Surrogate-model predictions

| Compound | Functional | Remark | Work of separation per unit area [J/m^2] |
|---|---|---|---|
| cubic Ni3Si(111)/orthorhombic TiGe2(010) | surrogate r²SCAN+rVV10 | - | 3.25 |
| cubic NdHg(111)/tetragonal MoSi2(110) | surrogate r²SCAN+rVV10 | - | 2.44 |
| tetragonal Pb2ZrTiO6(100) [perovskite (110)]/orthorhombic CaSnO3(001) | surrogate r²SCAN+rVV10 | - | 3.05 |
| Fd-3m LaNi2(100) on Fd-3m TiW(100) [bcc (100)] | surrogate r²SCAN+rVV10 | - | 3.58 |
| hexagonal Hf5Ge3(10-10)/monoclinic Bi2In4S9(001) | surrogate r²SCAN+rVV10 | this method failed a lab check: work of separation | 3.24 |
| hexagonal Ti2AlC(0001)/cubic LuIr2(110) | surrogate r²SCAN+rVV10 | - | 5.03 |
| tetragonal Hf3Si2(111)/tetragonal SnO2(100) | surrogate r²SCAN+rVV10 | this method failed a lab check: work of separation | 4.98 |
| Fm-3m Na2O(111) on P-6m2 GaSe(0001) | surrogate r²SCAN+rVV10 | - | 0.29 |